Machine-learning estimates, not calculations

estimated r2SCAN+rVV10 gives I4<sub>1</sub>/amd HfSiO<sub>4</sub>(100) covered by I4<sub>1</sub>/amd WB(001) (remark: this method failed a lab check: work of separation) a W<sub>sep</sub> of 1.19 J m⁻².